Values estimated by a neural network for possibly hypothetical materials (not simulated directly).

When V₃Ni₄Mo₉C₁₆ (Immm, #71) is calculated with ML-DFT (r2SCAN), the E_form is -0.1 eV atom⁻¹.

When chlorine substituting for sulfur (Cl(S)) in Bi₂AsS₂ (C2/m, #12) is calculated with ML-DD-RSH-CAM (remark: further charges may be stable), the ε(+/0) − Ev is 0.6 eV.

We ran ML-r²SCAN+rVV10 on the CsY₂AsS₂ (0001) surface (P3̄m1, #164) (from the bulk band edges) and found that its IP is 1.7 eV.

We ran ML-DFT (r2SCAN) on the TiNiRhGa (100) surface (F4̄3m, #216) and found that its γ_surf is 2.4 J/m^2.

We ran ML-DFT (r2SCAN) on Hf on amorphous SiO2 (remark: a learned potential made the glass) and found that its work per unit area to separate the interface without relaxation is 3.2 J/m^2.

We ran ML-r²SCAN on a learned potential's paths on Li migration by the interstitial mechanism in Li4Ta3VO12 (R3) (charge: 1, path: the easiest) and found that its diffusion barrier is 0.6 eV.

We ran ML-r²SCAN with HSE06 band edges on La on Ca's site in CaSiO3 (P21/c) (in the growth that favours it most) (remark: further charges may be stable) and found that its defect formation energy at mid-gap is -0.9 eV.

We ran ML-r²SCAN+rVV10 on the Li₂ZnSiTe₄ (100) surface (Pmn2₁, #31) and found that its γ_surf is 0.3 J/m^2.